{"compound": "Pm-3m HfRu(110) on P21/m HfS3(001)", "method": "ML-r2SCAN+rVV10 with HSE06 band edges", "remark": "this method failed a lab check", "electron barrier height [eV]": 0.0}
{"compound": "Pnma MoGe2(001) on I-42d SiO2(101)", "method": "ML-r2SCAN+rVV10 with HSE06 band edges", "remark": "this method failed a lab check", "electron barrier height [eV]": 3.3}
{"compound": "tetragonal Y2BiO2 (101)/trigonal Pr2O2S (0001) contact", "method": "ML-r2SCAN+rVV10 with HSE06 band edges", "remark": "this method failed a lab check; 4f levels left out", "electron barrier height [eV]": 1.0}
{"compound": "trigonal PtSe2 (0001)/rhombohedral RbNdO2 (10-14) contact", "method": "ML-r2SCAN+rVV10 with HSE06 band edges", "remark": "this method failed a lab check; 4f levels left out", "electron barrier height [eV]": 3.8}
{"compound": "Pnma HfSi(001) on P63mc AlN(11-20)", "method": "ML-r2SCAN+rVV10 with HSE06 band edges", "remark": "this method failed a lab check", "electron barrier height [eV]": 2.5}
{"compound": "P63/mmc MnSb(10-10) on F-43m ZnS(100), fit 2", "method": "ML-r2SCAN+rVV10 with HSE06 band edges", "remark": "this method failed a lab check", "electron barrier height [eV]": 1.6}
{"compound": "cubic Au (111)/orthorhombic BaI2 (001) contact", "method": "ML-r2SCAN+rVV10 with HSE06 band edges", "remark": "this method failed a lab check", "electron barrier height [eV]": 2.2}
{"compound": "orthorhombic TiGe2 (111)/tetragonal CaMoO4 (101) contact", "method": "ML-r2SCAN+rVV10 with HSE06 band edges", "remark": "this method failed a lab check", "electron barrier height [eV]": 1.1}